Estimated by a model fitted to DFT

a film of 4H SiC (101̄0) on CaCrO₄ (110) was studied in ML-estimated r²SCAN+rVV10, where its work of separation equals 2.17 J/m^2. a film of HfRu (110) on ZnAl₂O₄ (110) was studied in ML-estimated r²SCAN+rVV10 (remark: this method failed a lab check: work of separation), where its work of separation equals 2.34 J/m^2. MgB₂ (101̄1) covered by Al (111) was studied in ML-estimated r²SCAN+rVV10 (remark: this method has passed no lab check, and failed one on pairs that react), where its work of separation equals 2.09 J/m^2. Within ML-estimated r²SCAN+rVV10, Pm-3m PdCu3(111) on I4/mmm ZrH2(101) is found to have a work of separation of 2.66 J/m^2. a film of FeNi₃ (111) on YSb (100) was studied in ML-estimated r²SCAN+rVV10, where its work of separation equals 2.48 J/m^2. a film of TiO (201̄) on body-centered cubic W (100) was studied in ML-estimated r²SCAN+rVV10, where its work of separation equals 3.24 J/m^2. a film of Al (111) on VNi₃ (101) was studied in ML-estimated r²SCAN+rVV10, where its work of separation equals 4.28 J/m^2. Within ML-estimated r²SCAN+rVV10, a film of SrTa₂O₆ (100) on YScO₃ (001) is found to have a work of separation of 2.67 J/m^2. a film of Hf₅Ge₃ (101̄1) on Hf₅Al₃N (101̄1) was studied in ML-estimated r²SCAN+rVV10, where its work of separation equals 3.81 J/m^2. B-terminated NbB₂ (0001) covered by CuPd (110) was studied in ML-estimated r²SCAN+rVV10 (remark: this method has passed no lab check, and failed one on pairs that react), where its work of separation equals 3.68 J/m^2. Within ML-estimated r²SCAN+rVV10, a film of Zr (101̄1) on AlB₂ (101̄2) is found to have a work of separation of 5.15 J/m^2. Within ML-estimated r²SCAN+rVV10, a film of HoTe (100) on TiSb₂ (101) is found to have a work of separation of 1.2 J/m^2.